# Surrogate-model predictions for materials that may not exist (not calculations)

According to ML-PBEsol + spin-orbit coupling, Mg3In2Sn6Au4 (Immm) has a ρ(300 K) of 26.7 μΩ cm.

According to ML-r²SCAN, Zr6Ni7Sn6 (P3m1) has a ρ(300 K) of 88 μΩ cm.

According to ML-r²SCAN, Ga2 Ho1 Tb1 Zn2 (No. 156) has a ρ(300 K) of 19.4 μΩ cm.

At the ML-r²SCAN level, Ag2 Ca2 In12 K1 La2 (No. 194) shows a ρ(300 K) of 45.2 μΩ cm.

According to ML-GGA-PBEsol, Ca2Al12V24Cu7 (C2/m) has a ρ(300 K) of 140 μΩ cm.

According to ML-PBEsol + spin-orbit coupling, Ag4 Cd2 Sr1 (No. 139) has a ρ(300 K) of 12.0 μΩ cm.

At the ML-r²SCAN level, Cu3 Ga8 Pd1 (No. 221) shows a ρ(300 K) of 8.1 μΩ cm.

At the ML-r²SCAN level, Mg1 Si2 Y2 (No. 127) shows a ρ(300 K) of 32.1 μΩ cm.

According to ML-PBEsol + spin-orbit coupling, Ag3As (Pmm2) has a ρ(300 K) of 21.1 μΩ cm.

At the ML-r²SCAN level, LiMgZr (P4/nmm) shows a ρ(300 K) of 31.5 μΩ cm.

According to ML-r²SCAN, C14 Cs3 Pd14 Ti3 (No. 12) has a ρ(300 K) of 51 μΩ cm.

According to ML-r²SCAN, LaMo2Si2N (P4/mmm) has a ρ(300 K) of 45.9 μΩ cm.

At the ML-GGA-PBEsol level, Au15 Ca18 Cu2 Zn10 (No. 71) shows a ρ(300 K) of 34.2 μΩ cm.

At the ML-PBEsol + spin-orbit coupling level, Si2 Y1 (No. 139) shows a ρ(300 K) of 19.9 μΩ cm.

At the ML-r²SCAN level, Al6 Co2 Cr1 Ta4 Ti4 (No. 115) shows a ρ(300 K) of 86 μΩ cm.

According to ML-r²SCAN, Nd10 S3 Sb3 (No. 189) has a ρ(300 K) of 72 μΩ cm.

According to ML-GGA-PBEsol, FeNi3 (C2/m) has a ρ(300 K) of 2.21 μΩ cm.

According to ML-GGA-PBEsol, Co3 Fe5 Mn4 V6 (No. 63) has a ρ(300 K) of 49 μΩ cm.

At the ML-GGA-PBEsol level, Ti3SiC (Cmcm) shows a ρ(300 K) of 25.1 μΩ cm.

At the ML-r²SCAN level, ordered Ba$_{0.75}$Sr$_{0.25}$CuAs$_2$ (No. 62) shows a ρ(300 K) of 70 μΩ cm.

At the ML-r²SCAN level, C7 Pb2 Zr8 (No. 166) shows a ρ(300 K) of 23.6 μΩ cm.

At the ML-r²SCAN level, Au2 Cu18 Ga9 Pt1 Sr6 (No. 65) shows a ρ(300 K) of 27.4 μΩ cm.

According to ML-r²SCAN, Cl2 S1 Y2 (No. 166) has a ρ(300 K) of 78 μΩ cm.

At the ML-r²SCAN level, Al8 Ir5 Os2 (No. 65) shows a ρ(300 K) of 5.5 μΩ cm.

At the ML-r²SCAN level, B11 Be1 In2 Ta4 Zr4 (No. 221) shows a ρ(300 K) of 19.6 μΩ cm.

According to ML-PBEsol + spin-orbit coupling, Co1 Cr6 Nb3 Se9 (No. 69) has a ρ(300 K) of 199 μΩ cm.

According to ML-r²SCAN, Os2 Sn1 Th1 (No. 162) has a ρ(300 K) of 69 μΩ cm.

According to ML-r²SCAN, C6 Mo3 V2 Zr2 (No. 12) has a ρ(300 K) of 65 μΩ cm.

According to ML-r²SCAN, HfFe2Ge2 (I4/mmm) has a ρ(300 K) of 36.4 μΩ cm.

At the ML-r²SCAN level, N4 Nb1 Zr3 (No. 221) shows a ρ(300 K) of 23.5 μΩ cm.

According to ML-PBEsol + spin-orbit coupling, LaCuSb2 (P4/nmm) has a ρ(300 K) of 29.3 μΩ cm.

According to ML-r²SCAN, Ca6 Cu4 In1 Si2 Zn2 (No. 71) has a ρ(300 K) of 38.9 μΩ cm.